These calculated values have been blurred a little, so none is exact

Q: What does approximate HSE06 give for substitutional Sr on the La site directly beside Mg at a site normally held by Al in rhombohedral perovskite LaAlO3 (remark: the host may rearrange around Mg_Al–Sr_La(+2); the host may rearrange around Mg_Al–Sr_La(+1))?
A: The +2/+1 level, VBM-referenced is 0.56 eV.

Task: estimate the approximate HSE06 result for Mg on Al's site next to a vacancy of Al in θ-Al2O3 (remark: Mg_Al–v_Al can rearrange into a lower defect).
Answer: location of ε(-1/-2) above the valence band edge 1.18 eV

Q: What does approximate HSE06 give for C on O's site next to Sc on Hf's site in HfZrO4 (Pc) (an ordered alloy) (remark: the host may rearrange around C_O–Sc_Hf(+3))?
A: The +3/+2 level relative to the VBM is 3.84 eV.

Q: What does approximate HSE06 give for a complex of a Sn atom occupying a Ga site and a V_Zn vacancy in InGaZnO4 (P2/m) (an ordered alloy) (remark: the host may rearrange around Sn_Ga–v_Zn(+2); a lower state of Sn_Ga–v_Zn(+2) may be missing)?
A: The energy of the +2/-1 transition above the valence band top is 0.53 eV.